Estimates, from a fitted model

# ML-estimated static dielectric constant; ML-estimated formation enthalpy [eV per atom]; ML-estimated characteristic Debye temperature [kelvin]; ML-estimated band gap [electron volts]; ML-estimated optical dielectric constant
Hf2 O6 Pb1 Sr1: 53 -3.2 407 4.0 4.79
Fm-3m Zn$_{0.11}$Cu$_{0.89}$O: 10.0 -0.8 330 1.6 7.0
Mo4 Ni2 O15 Sm2: 11.5 -2.3 375 2.0 4.41
Ba1 Ca2 O7 Si2: 10.9 -3.4 475 6.6 2.94
Sc$_{0.1}$Zr$_{0.9}$O$_{1.9434}$: 27.6 -3.8 571 5.3 4.80
Be$_{0.54}$Mg$_{0.46}$O: 8.7 -3.1 1003 8.7 2.89
Ca1 O9 Sr3 Ta2: 25.8 -3.3 428 4.6 3.89
K2 O15 P4 Zn4: 6.6 -2.4 352 5.9 2.43